Estimates from a network trained on simulations for known or invented materials (not calculations)

ML-RPBE run on (110) CuAlSe2 surface (#122) finished: adsorption energy of H by RPBE = 0.69 eV
ML-RPBE run on BaTiB3Ir4 (P42/n), (210) surface finished: adsorption energy of H by RPBE = -0.60 eV
an ML model of the study of adsorption in HSE06 (starting from r2SCAN+rVV10's structures) run on (010) GeW2O6 surface (#15) finished: adsorption energy of CO by HSE06 = -0.66 eV
ML-RPBE run on (10-1) Ti7GaFe2Si3Os9 surface (#5) finished: adsorption energy of N by RPBE = -1.50 eV
an ML model of the study of adsorption in HSE06+D4 (starting from r2SCAN's structures) run on Ca2CoO4 (P21/c), (102) surface finished: adsorption energy of CO by HSE06+D4 = -0.87 eV
ML-r²SCAN run on (210) HoAsSe surface (#62) finished: adsorption energy of H by r2SCAN = 0.29 eV
an ML model of the study of adsorption in HSE06 (starting from r2SCAN's structures) run on (110) Sc2GeO5 surface (#63) finished: adsorption energy of F by HSE06 = 1.43 eV
ML-RPBE run on (023) Os6Ge5 surface (#12) finished: adsorption energy of CH3 by RPBE = 0.50 eV
ML-RPBE run on Mn2CuZn6 (P6/mmm), (11-20) surface finished: adsorption energy of CO by RPBE = -0.77 eV
ML-r²SCAN run on (113) TiVC2 surface (#123) finished: adsorption energy of N by r2SCAN = 0.01 eV
ML-RPBE run on (10-10) BaPt2Ga3 surface (#191) finished: adsorption energy of H by RPBE = -0.14 eV
ML-RPBE run on (01-12) Pd4Cu3Al2 surface (#164) finished: adsorption energy of CO by RPBE = -0.94 eV